Surrogate-model predictions for known or invented materials

With ML-r2SCAN with HSE06 band edges, we obtain for a film of YZn₃ on 6H-SiC(0001) (remark: this method failed a lab check) a Φ_Bn of 1.00 eV.
Calculations on cubic KAlO₂ with ML-r2SCAN meta-GGA yield an ε_elec from r2SCAN of 2.51.
Calculations on Sm2W3O12 (C2/c) with ML-r2SCAN meta-GGA yield a CBM effective mass of 3.0 m0.
With ML-r2SCAN+rVV10, we obtain for Cd1 Nb4 Te8 (F4̄3m) a m_h of 3.18 m0.
Calculations on Fe3 Ge1 (0001) (P6₃/mmc) with ML-r2SCAN meta-GGA yield an electron work function of 4.68 eV.
With ML-r2SCAN meta-GGA, we obtain for Al1 Fr3 H7 P1 (P2₁/c) (at 300 kelvin) an isotope-pure lattice thermal conductivity (LTC) of 0.68 W/(m K).
With ML-r2SCAN+rVV10, we obtain for Bi2 O2 Sr2 Te3 (C2/m) an isotopically pure average lattice thermal conductivity at room temperature (r2SCAN, BTE) of 1.60 W/(m K).
Calculations on a film of erbium on Ga₂AsP(110) with ML-r2SCAN meta-GGA yield an areal energy density of the interface of -3.27 J/m2.
Calculations on amorphous SiO₂/HfO₂ with a mixed-oxide dipole layer (50% Na, 50% In) with ML-r2SCAN meta-GGA (remark: a learned potential made the glass; this method failed a lab check; the HfO2 is largely crystalline) yield a V_th shift of -0.987 V.
Calculations on the a-Al₂Mg₂O₅/SiGe interface with ML-r2SCAN with hybrid band edges (remark: a learned potential made the glass; this method failed a lab check) yield a ΔE_c (Al₂Mg₂O₅ relative to SiGe) of 2.01 eV.
With ML-r2SCAN meta-GGA, we obtain for Ca7 Cu1 Ga22 Ni2 Ru14 (Pmc2₁) a Drude plasma energy ħΩ_p of 2.28 eV.
With ML-r2SCAN+rVV10, we obtain for glassy Nb₂₆.₃Ta₄.₈Lu₃.₁O₃₂.₉N₃₂.₉ (remark: a learned potential made the glass) an elastic modulus of 129 GPa.
With ML-PBEsol+U, we obtain for Bi2 Fr1 Ir1 O6 (C2/m) (remark: without LO-TO splitting) a maximum zone-center phonon frequency (no LO-TO splitting) of 654 1/cm.
Calculations on dilute-limit V incorporation in Sc (Im3̄m) with ML-r2SCAN meta-GGA yield a dissolution energy from the elemental solute of 0.61 eV.
Calculations on As1 La1 Mn1 O5 (P1̄) with ML-r2SCAN meta-GGA (remark: without LO-TO splitting) yield a maximum zone-center phonon frequency (no LO-TO splitting) of 817 1/cm.
Calculations on Pm3̄m NdZn(110)/Pnnm bismuth oxysulfide (110) with ML-r2SCAN+rVV10 with HSE06 band edges (remark: this method failed a lab check; 4f levels left out) yield a Φ_Bn of -0.58 eV.
With ML-r2SCAN+rVV10, we obtain for a P6̄m2 molybdenum phosphide (0001)/P6₃/mmc lanthanum fluoride selenide (101̄4) stack, lattice match 2 (remark: this method failed a lab check) an interface separation energy of 1.75 J/m2.
Calculations on glassy La₁₈.₆Si₁₀.₉Hf₆.₉O₆₃.₆ with ML-r2SCAN+rVV10 (remark: a learned potential made the glass) yield a ΔE_f of -3.57 eV per atom.
With ML-r2SCAN meta-GGA, we obtain for a film of magnesium on zinc selenide (110) an areal energy density of the interface of -1.09 J/m2.
With ML-r2SCAN with HSE06 band edges, we obtain for a film of rhenium on germanium(001) (remark: this method failed a lab check) a Φ_Bn of 0.59 eV.
With ML-r2SCAN on a learned potential's paths, we obtain for F migration by the vacancy mechanism in Ba4Zn(CN2)4F2 (P21/c) (charge: -1, path: the easiest) an activation barrier for hopping of 1.63 eV.
With an ML model of a dielectric-dependent hybrid + SOC, we obtain for the β-AlGaO₃/β-In₀.₇₅Ga₁.₂₅O₃ interface (substrate: β-Ga₂O₃(010)) (remark: this method failed a lab check) a band offset VBM(β-AlGaO₃) − VBM(β-In₀.₇₅Ga₁.₂₅O₃) of -0.18 eV.
Calculations on Sc1 Sn1 Ti1 (P4/nmm) with ML-r2SCAN+rVV10 yield a formation energy from the elements of -0.60 eV per atom.
Calculations on two-layer SbI₃ with ML-r2SCAN+rVV10 (remark: this method failed a lab check) yield a separation work of 0.192 J/m2.